Tl3Lu on amorphous ZrO2 by ML-r²SCAN (remark: a learned potential made the glass) -> W_sep (unrelaxed) 1.78 J m⁻²